In1 N4 Sr1 (space group Pmma) by ML-DFT (r2SCAN) → Fermi-level density of states 0.281 per eV per atom